Al7Re7Si7As3Ru (Cc, No. 9), (11-1) facet, from the bulk band edges by ML-r2SCAN meta-GGA → ionisation energy 4.63 eV